According to ML-r²SCAN with hybrid band edges, 1L-MoS2 covered by a-Zn0.9Y0.1O1.1 (remark: a learned potential made the glass; this method failed a lab check) has an electron barrier height of 0.8 eV.
At the ML-r²SCAN with hybrid band edges level, 4H-SiC covered by a-La0.6Y0.4O0.91N0.39 (remark: a learned potential made the glass; this method failed a lab check) shows an electron barrier height of -0.4 eV.
At the ML-r²SCAN with hybrid band edges level, amorphous Y0.7P0.3S1.8 on 4H-SiC (remark: a learned potential made the glass; this method failed a lab check) shows an electron barrier height of 0.6 eV.
At the ML-r²SCAN with hybrid band edges level, amorphous Sc0.7Hf0.3O1.65 on Ge (remark: a learned potential made the glass; this method failed a lab check) shows an electron barrier height of 2.7 eV.